Estimated by a model fitted to DFT

α-GaN, cadmium–titanium defect pair (Cd_Ga–Ti_Ga) / estimated HSE / pairing energy (energy released on pairing) for Cd_Ga^0 + Ti_Ga^+ -> (Cd_Ga–Ti_Ga)^+ 0.25 eV
2H-AlN, tungsten–potassium defect pair (W_Al–K_i) / ML-HSE / pairing energy (energy released on pairing) for Fermi energy at the valence band edge -1.32 eV
cubic GaSb, zirconium–lithium defect pair (Zr_Ga–Li_i) / surrogate HSE / pairing energy (energy released on pairing) for Zr_Ga^+ + Li_i^+ -> (Zr_Ga–Li_i)^2+ -0.18 eV
o-HfO2 [Pca2_1], beryllium–carbon defect pair (Be_i–C_i) / ML-predicted HSE (remark: shallow levels aren't counted) / (0/2+) charge transition level above the VBM 3.09 eV
zinc-blende InP [F-43m], fluorine–scandium defect pair (F_P–Sc_In) / ML-predicted HSE / pairing energy (energy released on pairing) for F_P^2+ + Sc_In^0 -> (F_P–Sc_In)^2+ 0.39 eV
low quartz (SiO2), yttrium–vacancy defect pair (Y_Si–V_O) / estimated HSE / pairing energy (energy released on pairing) for Y_Si^- + V_O^0 -> (Y_Si–V_O)^- 0.88 eV
β-Si3N4 [P63/m], Hf on Si's site next to Sr on Si's site / ML-predicted HSE (remark: shallow levels aren't counted) / (2−/−) charge transition level above the VBM 2.21 eV
Hf1 O4 Zr1 [Pc], silicon–oxygen defect pair (Si_Hf–O_i), atomically ordered alloy / ML-HSE / pairing energy (energy released on pairing) for neutral defects 0.92 eV
TiO2 [P42/mnm], F migration by the vacancy mechanism, rutile, on O's site, paired with a vacancy of O, charge +3 / ML-r²SCAN / migration barrier 0.83 eV
monoclinic ZrO2, boron–barium defect pair (B_Zr–Ba_Zr) / surrogate HSE (remark: shallow levels aren't counted) / acceptor ionization energy (−/0) 0.98 eV
zinc-blende GaP, sodium–titanium defect pair (Na_Ga–Ti_Ga) / estimated HSE (remark: shallow levels aren't counted) / acceptor ionization energy (−/0) 0.26 eV
rock-salt ZrN, migration of the Al_N–V_N pair / estimated r²SCAN / migration barrier 4.19 eV